Estimated by a model fitted to DFT

crystal & symmetry & case & theory & remark & result \\
\hline
rutile titania & - & carbon-hafnium pair ($\mathrm{C_{i}}$–$\mathrm{Hf_{Ti}}$) & ML-predicted HSE06 & - & complex binding energy (positive means attraction) for $\mathrm{Hf_{Ti}}$[0] + $\mathrm{C_{i}}$[+2] -> ($\mathrm{Hf_{Ti}}$–$\mathrm{C_{i}}$)[+2] 0.1 eV \\
monoclinic zirconium oxide & - & lutetium hopping between interstitial positions, +3 charge state & ML-predicted HSE06 & - & migration barrier 2.16 eV \\
baddeleyite-type hafnium dioxide & - & niobium-boron pair (NbHf–BHf) & surrogate HSE06 & shallow levels aren't counted & (+1/0) level relative to the valence band maximum 0.76 eV \\
alpha-aluminium oxide & - & strontium-iron pair (SrAl–FeAl) & ML-HSE06 & - & complex binding energy (positive means attraction) for $\mathrm{Fe_{Al}}$[+1] + $\mathrm{Sr_{Al}}$[+1] -> ($\mathrm{Fe_{Al}}$–$\mathrm{Sr_{Al}}$)[+2] 0.5 eV \\
zinc-blende gallium(III) phosphide & F$\bar{4}$3m, cubic & beryllium-barium pair (BeGa–BaGa) & surrogate HSE06 & - & complex binding energy (positive means attraction) for $\mathrm{Ba_{Ga}}$[+1] + $\mathrm{Be_{Ga}}$[-1] -> ($\mathrm{Ba_{Ga}}$–$\mathrm{Be_{Ga}}$)[0] 0.93 eV \\
wurtzite GaN & P63mc & Hf on Ga's site next to Sn on Ga's site & estimated HSE06 & shallow levels aren't counted & (+1/0) level relative to the valence band maximum 3.17 eV \\
C & Fd-3m & As on C's site next to interstitial Ni & surrogate HSE06 & - & complex binding energy (positive means attraction) for $\mathrm{As_{C}}$[+1] + $\mathrm{Ni_{i}}$[0] -> ($\mathrm{As_{C}}$–$\mathrm{Ni_{i}}$)[+1] 0.18 eV \\
diamond-cubic germanium & - & magnesium–vacancy pair (VGe–MgGe) & ML-HSE06 & shallow levels aren't counted & (-1/-2) level relative to the valence band maximum 0.26 eV \\
wurtzite aluminium nitride & - & potassium-silver pair ($\mathrm{K_{i}}$–$\mathrm{Ag_{Al}}$) & ML-predicted HSE06 & - & complex binding energy (positive means attraction) for Fermi level at the valence band maximum 0.14 eV \\
MgO & Fm-3m & C on O's site next to Y on Mg's site & estimated HSE06 & - & complex binding energy (positive means attraction) for $\mathrm{C_{O}}$[+6] + $\mathrm{Y_{Mg}}$[+1] -> ($\mathrm{C_{O}}$–$\mathrm{Y_{Mg}}$)[+7] -2.69 eV \\
β-gallia & - & yttrium-scandium pair (YGa–ScGa) & ML-predicted HSE06 & - & complex binding energy (positive means attraction) for neutral defects 0.05 eV \\
monoclinic HfZrO$_4$ (hafnium zirconate) & Pc, monoclinic & chromium-tantalum pair ($\mathrm{Cr_{i}}$–$\mathrm{Ta_{Zr}}$), ordered alloy phase & ML-estimated HSE06 & - & complex binding energy (positive means attraction) for $\mathrm{Ta_{Zr}}$[-1] + $\mathrm{Cr_{i}}$[-1] -> ($\mathrm{Ta_{Zr}}$–$\mathrm{Cr_{i}}$)[-2] 0.73 eV \\
3C-carborundum & - & indium-carbon pair (InC–CSi) & ML-predicted HSE06 & - & complex binding energy (positive means attraction) for $\mathrm{C_{Si}}$[0] + $\mathrm{In_{C}}$[0] -> ($\mathrm{C_{Si}}$–$\mathrm{In_{C}}$)[0] 2.26 eV \\
cubic gallium(III) arsenide & - & vacancy-zirconium pair (VGa–ZrGa) & surrogate HSE06 & - & complex binding energy (positive means attraction) for $\mathrm{Zr_{Ga}}$[+1] + $\mathrm{V_{Ga}}$[-3] -> ($\mathrm{Zr_{Ga}}$–$\mathrm{V_{Ga}}$)[-2] 1.05 eV \\
fluorite-type calcium difluoride & - & $\mathrm{V_{F}}$-mediated $\mathrm{Cl_{F}}$ diffusion, -1 charge state & estimated r2SCAN & - & migration barrier 2.85 eV \\
zincite (zinc(II) oxide) & - & tantalum-fluorine pair (TaZn–FO) & surrogate HSE06 & - & complex binding energy (positive means attraction) for $\mathrm{F_{O}}$[+1] + $\mathrm{Ta_{Zn}}$[+1] -> ($\mathrm{F_{O}}$–$\mathrm{Ta_{Zn}}$)[+2] -0.68 eV \\
2H-WS2 & P63/mmc & Ca on W's site next to O on S's site & ML-predicted HSE06 & shallow levels aren't counted & (0/-1) level relative to the valence band maximum 0.34 eV \\
α-quartz SiO2 & P3221 & C on O's site next to Cd on Si's site & surrogate HSE06 & shallow levels aren't counted & (-1/-2) level relative to the valence band maximum 5.63 eV \\
diamond-cubic elemental silicon & - & $\mathrm{V_{Si}}$-mediated $\mathrm{Ru_{Si}}$ diffusion, neutral & ML-predicted r2SCAN & - & migration barrier 1.8 eV \\
2H-MoS2 & P63/mmc & vacancy of Mo next to interstitial K & ML-predicted HSE06 & - & complex binding energy (positive means attraction) for $\mathrm{V_{Mo}}$[-1] + $\mathrm{K_{i}}$[+1] -> ($\mathrm{V_{Mo}}$–$\mathrm{K_{i}}$)[0] 0.96 eV \\
zinc-blende boron monoarsenide & - & vanadium hopping between interstitial positions, neutral & estimated r2SCAN & - & migration barrier 2.54 eV \\
rutile germanium oxide & P4$_2$/mnm, tetragonal & phosphorus-indium pair (PO–InGe) & ML-estimated HSE06 & - & complex binding energy (positive means attraction) for $\mathrm{In_{Ge}}$[+1] + $\mathrm{P_{O}}$[+5] -> ($\mathrm{In_{Ge}}$–$\mathrm{P_{O}}$)[+6] 2.82 eV \\
bulk 2H-tungsten(IV) selenide & - & strontium hopping between interstitial positions, +2 charge state & surrogate r2SCAN & - & migration barrier 1.62 eV \\
rutile stannic oxide & - & fluorine-copper pair ($\mathrm{F_{i}}$–$\mathrm{Cu_{i}}$) & surrogate HSE06 & shallow levels aren't counted & (+1/0) level relative to the valence band maximum 1.93 eV \\